{"formula": "triclinic Cs2NdDySe2S2", "sg": "P-1, triclinic", "xc": "ML-r2SCAN+rVV10", "Θ_D from the first moment of the phonon DOS [K]": 240}
{"formula": "monoclinic Sc8In7RhSe24", "sg": "Cm, monoclinic", "xc": "ML-r²SCAN", "Θ_D from the first moment of the phonon DOS [K]": 284}
{"formula": "B4PdPt7", "sg": "Cm", "xc": "ML-r²SCAN", "Θ_D from the first moment of the phonon DOS [K]": 455}
{"formula": "orthorhombic LuPS", "sg": "Pbca, orthorhombic", "xc": "ML-r²SCAN", "Θ_D from the first moment of the phonon DOS [K]": 413}
{"formula": "monoclinic MnCu2HgPt4O12", "sg": "P21, monoclinic", "xc": "ML-r2SCAN+U", "Θ_D from the first moment of the phonon DOS [K]": 703}
{"formula": "hexagonal BaZn2Pt9", "sg": "P6/mmm, hexagonal", "xc": "ML-r²SCAN", "Θ_D from the first moment of the phonon DOS [K]": 223}
{"formula": "Ta2Nb3Si", "sg": "P63/mmc", "xc": "ML-r²SCAN", "Θ_D from the first moment of the phonon DOS [K]": 333}
{"formula": "triclinic V6Co3Te3O20F5", "sg": "P-1, triclinic", "xc": "ML-r2SCAN+U", "Θ_D from the first moment of the phonon DOS [K]": 710}
{"formula": "tetragonal Be4P2S", "sg": "I-4m2, tetragonal", "xc": "ML-r²SCAN", "Θ_D from the first moment of the phonon DOS [K]": 771}
{"formula": "monoclinic HfTa2In2Pd2O14", "sg": "Cc, monoclinic", "xc": "ML-r2SCAN+U", "Θ_D from the first moment of the phonon DOS [K]": 717}
{"formula": "rhombohedral KNdS2", "sg": "R-3m, rhombohedral", "xc": "ML-r2SCAN+rVV10", "Θ_D from the first moment of the phonon DOS [K]": 316}
{"formula": "monoclinic Co2Te3O8", "sg": "C2/m, monoclinic", "xc": "ML-r2SCAN+U", "Θ_D from the first moment of the phonon DOS [K]": 633}
{"formula": "tetragonal Cs4Rb2CuGe2O8", "sg": "P42/mnm, tetragonal", "xc": "ML-r²SCAN", "Θ_D from the first moment of the phonon DOS [K]": 476}
{"formula": "ZrMn", "sg": "Pm-3m", "xc": "ML-r²SCAN", "Θ_D from the first moment of the phonon DOS [K]": 266}
{"formula": "orthorhombic MgCd2S3", "sg": "Imm2, orthorhombic", "xc": "ML-r²SCAN", "Θ_D from the first moment of the phonon DOS [K]": 381}
{"formula": "hexagonal Sr2Zn5Ru5", "sg": "P63/m, hexagonal", "xc": "ML-r²SCAN", "Θ_D from the first moment of the phonon DOS [K]": 273}